| formula | space group | theory | remark | κ$_{min}$ [W/m·K] |
|---|---|---|---|---|
| Al$_3$CuHg$_4$O$_{12}$ | Im$\bar{3}$m, #229 | ML-r²SCAN+U | probably metallic, and in good metals electrons carry most of the heat | 1.32 |
| CoRh$_5$Cr$_2$ | Amm2, #38 | ML-r2SCAN | probably metallic, and in good metals electrons carry most of the heat | 1.21 |
| Rh$_3$Zn$_2$V$_4$Nb$_6$ | C2/m, #12 | ML-r2SCAN | probably metallic, and in good metals electrons carry most of the heat | 1.04 |
| Ta$_2$Ag$_2$BaO$_7$ | Imm2, #44 | ML-r2SCAN | - | 1.03 |
| ZnRuCa$_2$C | P4/mmm, #123 | ML-r2SCAN | probably metallic, and in good metals electrons carry most of the heat | 0.89 |
| Y$_3$Cu$_{14}$Sn$_{14}$Ge$_{13}$Rh$_{25}$ | P1, #1 | ML-r2SCAN | probably metallic, and in good metals electrons carry most of the heat | 0.83 |
| GaAl$_5$Mg$_3$Ca$_2$ | Cm, #8 | ML-r2SCAN | probably metallic, and in good metals electrons carry most of the heat | 0.96 |
| Lu5Mg3B2N3O9 | P1 | ML-r2SCAN | - | 1.34 |
| CuSiNiGeW$_6$ | Amm2, #38 | ML-r2SCAN | probably metallic, and in good metals electrons carry most of the heat | 1.07 |
| C$_4$H$_{20}$B$_{20}$Te$_4$ | P$\bar{1}$, #2 | ML-r²SCAN+rVV10 | - | 0.665 |
| Co$_3$Al$_4$SiB$_9$ | I4/mmm, #139 | ML-r2SCAN | probably metallic, and in good metals electrons carry most of the heat | 2.65 |
| Ra3Ir2O7 | I4/mmm | ML-r2SCAN | probably metallic, and in good metals electrons carry most of the heat | 0.821 |
| Mo$_4$Ta$_5$ | I4/mmm, #139 | ML-r2SCAN | probably metallic, and in good metals electrons carry most of the heat | 0.814 |
| Al$_2$BaSb$_2$O$_7$ | R32, #155 | ML-r2SCAN | - | 0.775 |
| BiTlLi$_2$Br$_6$ | R$\bar{3}$, #148 | ML-r²SCAN+rVV10 | - | 0.274 |
| RhMnLaGe$_2$ | I$\bar{4}$m2, #119 | ML-r2SCAN | probably metallic, and in good metals electrons carry most of the heat | 0.829 |
| TaGd$_6$O$_{12}$ | R$\bar{3}$, #148 | ML-r2SCAN | probably metallic, and in good metals electrons carry most of the heat | 1.05 |
| WHfBaO$_6$ | P312, #149 | ML-r2SCAN | - | 0.802 |
| NbMo2B4 | Immm | ML-r2SCAN | probably metallic, and in good metals electrons carry most of the heat | 2.33 |
| Zr$_2$OSn | P6$_3$/mmc, #194 | ML-r2SCAN | probably metallic, and in good metals electrons carry most of the heat | 0.88 |
| Sr$_3$P$_4$ | Fdd2, #43 | ML-r²SCAN+rVV10 | - | 0.692 |
| PdHf$_6$Ba$_2$ | Fm$\bar{3}$m, #225 | ML-r2SCAN | probably metallic, and in good metals electrons carry most of the heat | 0.403 |
| Mo$_2$Ta | Fd$\bar{3}$m, #227 | ML-r2SCAN | probably metallic, and in good metals electrons carry most of the heat | 0.93 |
| Mn3Ni2Cu | I4mm | ML-r2SCAN | probably metallic, and in good metals electrons carry most of the heat | 1.18 |
| MgP$_2$N$_4$ | R$\bar{3}$, #148 | ML-r2SCAN | - | 2.49 |
| C$_{10}$H$_{14}$B$_2$Br$_4$MnN$_2$O$_4$ | P$\bar{1}$, #2 | ML-r²SCAN+rVV10 | - | 0.763 |
| ZrCuKSe$_3$ | Cmcm, #63 | ML-r2SCAN | - | 0.544 |
| YGeMo$_2$O$_8$ | Cm, #8 | ML-r²SCAN+U | - | 1.24 |
| ErRhGe | Pnma | ML-r2SCAN | probably metallic, and in good metals electrons carry most of the heat | 0.762 |
| ThMgAu2Zn2 | P-3m1 | ML-r2SCAN | probably metallic, and in good metals electrons carry most of the heat | 0.552 |
| HgBiAs | Pmn21 | ML-r²SCAN+rVV10 | probably metallic, and in good metals electrons carry most of the heat | 0.280 |
| NdCsO$_2$ | R$\bar{3}$m, #166 | ML-r2SCAN | - | 0.702 |